Estimates for ideal, clean interfaces

- Ru₇B₃ (0001) (P6₃mc)/Xe (111) (Fm3̄m) interface: surrogate r2SCAN+rVV10 (remark: this method failed a lab check: work of separation) ideal work of separation 0.4 J m⁻²
- SnSe (111) (Cmcm)/Bi₂Te₂S (0001) (R3̄m) interface: surrogate r2SCAN+rVV10 ideal work of separation 0.28 J m⁻²
- Bi₂In₄S₉ (001) (P2₁/m)/Sb₂S₃ (100) (Pnma) interface: surrogate r2SCAN+rVV10 ideal work of separation 0.51 J m⁻²
- ZnGeAs₂ (110) (I4̄2d)/K₂O (110) (Fm3̄m) interface: surrogate r2SCAN+rVV10 ideal work of separation 1.25 J m⁻²
- ZnS (101̄0) (P6₃mc) [4H polytype]/SbI₃ (0001) (R3̄) interface: surrogate r2SCAN+rVV10 ideal work of separation 0.23 J m⁻²
- LaYO₃ (110) (Pnma)/MgMoN₂ (101̄0) (P6₃/mmc) interface: surrogate r2SCAN+rVV10 ideal work of separation 1.93 J m⁻²
- Cr₅B₃ (001) (I4/mcm)/MoSi₂ (110) (I4/mmm) interface: surrogate r2SCAN+rVV10 ideal work of separation 5.3 J m⁻²
- Sb₂Te₃ (0001) (R3̄m)/CaCN₂ (011̄2) (R3̄m) interface: surrogate r2SCAN+rVV10 ideal work of separation 0.31 J m⁻²
- Fd-3m YNi2(110) on R3m RbIO3(11-20): surrogate r2SCAN+rVV10 (remark: this method failed a lab check: work of separation) ideal work of separation 4.35 J m⁻²
- Ti (0001) (P6₃/mmc)/PaAs (100) (Fm3̄m) interface: surrogate r2SCAN+rVV10 ideal work of separation 3.1 J m⁻²
- Cu₃TaSe₄ (100) (P4̄3m)/ZrSe₃ (001) (P2₁/m) interface: surrogate r2SCAN+rVV10 ideal work of separation 0.46 J m⁻²
- NdCd (111) (Pm3̄m)/LuMg (111) (Pm3̄m) interface: surrogate r2SCAN+rVV10 ideal work of separation 2.54 J m⁻²
- SrPd₅ (101̄0) (P6/mmm)/TiC (100) (Fm3̄m) interface: surrogate r2SCAN+rVV10 ideal work of separation 2.46 J m⁻²
- CuAl (001) (C2/m)/GeO₂ (110) (P4₂/mnm) interface: surrogate r2SCAN+rVV10 (remark: this method failed a lab check: work of separation) ideal work of separation 1.67 J m⁻²
- C2/m TaSb2(10-1) on Fd-3m LaRh2(100): surrogate r2SCAN+rVV10 ideal work of separation 2.56 J m⁻²
- ScB₂ (112̄0) (P6/mmm)/K₂HgO₂ (001) (I4/mmm) interface: surrogate r2SCAN+rVV10 (remark: this method failed a lab check: work of separation) ideal work of separation 2.16 J m⁻²
- Im-3m Fe(110) on Pa-3 PdAs2(100): surrogate r2SCAN+rVV10 ideal work of separation 2.79 J m⁻²
- Fm-3m NbC(100) on Fm-3m MgO(100): surrogate r2SCAN+rVV10 (remark: this method failed a lab check: work of separation) ideal work of separation 0.63 J m⁻²
- ScS (100) (Fm3̄m)/TlBr (110) (Pm3̄m) interface: surrogate r2SCAN+rVV10 (remark: this method failed a lab check: work of separation) ideal work of separation 0.48 J m⁻²
- Zn (0001) (P6₃/mmc)/InS (100) (Pnnm) interface: surrogate r2SCAN+rVV10 (remark: this method failed a lab check: work of separation) ideal work of separation 0.32 J m⁻²
- Ti (0001) (P6₃/mmc)/Nb₅Si₃ (110) (I4/mcm) interface: surrogate r2SCAN+rVV10 ideal work of separation 4.95 J m⁻²
- ScGe (001) (Cmcm)/LaZn₅ (112̄1) (P6/mmm) interface: surrogate r2SCAN+rVV10 ideal work of separation 1.97 J m⁻²
- TiAlN₂ (001) (P4/mmm) [rock salt (100)]/Al₂O₃ (100) (C2/m) interface: surrogate r2SCAN+rVV10 (remark: this method failed a lab check: work of separation) ideal work of separation 2.86 J m⁻²
- Na (110) (Im3̄m)/Al (110) (Fm3̄m) interface: surrogate r2SCAN+rVV10 ideal work of separation 0.91 J m⁻²
- MoTe₂ (001) (P2₁/m)/Mg₂Sn (110) (Fm3̄m) interface: surrogate r2SCAN+rVV10 (remark: this method failed a lab check: work of separation) ideal work of separation 0.41 J m⁻²
- Fm-3m Cu(100) on Fm-3m Co2MnSn(100): surrogate r2SCAN+rVV10 ideal work of separation 3.42 J m⁻²
- MoO₂ (101̄) (P2₁/c)/BaAg₂ (011) (Imma) interface: surrogate r2SCAN+rVV10 ideal work of separation 1.41 J m⁻²
- Be (0001) (P6₃/mmc)/Ba₂NF (101̄4) (R3̄m) interface: surrogate r2SCAN+rVV10 (remark: this method failed a lab check: work of separation) ideal work of separation 1 J m⁻²
- KCuO₂ (010) (Cmcm)/SrAgP (101̄2) (P6₃/mmc) interface: surrogate r2SCAN+rVV10 ideal work of separation 0.89 J m⁻²
- MoC (101̄0) (P6̄m2)/Mn₂Au (001) (I4/mmm) interface: surrogate r2SCAN+rVV10 ideal work of separation 4.02 J m⁻²
- TiSi₂ (010) (Cmcm)/NaCl (100) (Fm3̄m) interface: surrogate r2SCAN+rVV10 (remark: this method failed a lab check: work of separation) ideal work of separation 0.47 J m⁻²
- Ir₃Ge₇ (110) (Im3̄m)/Mo₅Si₃ (110) (I4/mcm) interface: surrogate r2SCAN+rVV10 ideal work of separation 3.54 J m⁻²